Machine-learning estimates, not calculations

crystal & system & theory & remark & +1/0 level, VBM-referenced [eV] \\
\hline
polar orthorhombic HfO2 & Lu-on-Hf substitution in the first coordination shell of substitutional Lu on the Hf site & ML-predicted HSE06 & shallow levels aren't counted & 0.47 \\